Calculated results with some random noise added

| Compound | Space group | System | Functional | Remark | Result |
|---|---|---|---|---|---|
| monoclinic ZrO2 | P21/c | Mg on Zr's site next to Ti on Zr's site | approximate HSE06 | - | binding energy (positive if they attract) (Mg_Zr(-2) + Ti_Zr(-1) → Mg_Zr–Ti_Zr(-3)) -0.73 eV |
| monoclinic HfO2 | - | W-Y pair (W_Hf–Y_Hf) | approximate HSE06 | - | binding energy (positive if they attract) (W_Hf(-1) + Y_Hf(-1) → W_Hf–Y_Hf(-2)) -0.15 eV |
| 4H-SiC | - | Si-C pair (Si_C–C_i) | approximate HSE06 | - | binding energy (positive if they attract) (between neutral defects) 1.2 eV |
| α-Al2O3 | R-3c | C-O pair (C_Al–O_i) | approximate HSE06 | - | binding energy (positive if they attract) (C_Al(+1) + O_i(+1) → C_Al–O_i(+2)) 1.31 eV |
| HfZrO4 | Pc | Ga-Mg pair (Ga_Hf–Mg_Hf), ordered alloy | approximate HSE06 | the host may rearrange around Ga_Hf–Mg_Hf(+1); the host may rearrange around Mg_Hf(+1); a lower state of Mg_Hf(+1) may be missing | binding energy (positive if they attract) (Ga_Hf(0) + Mg_Hf(+1) → Ga_Hf–Mg_Hf(+1)) 1.16 eV |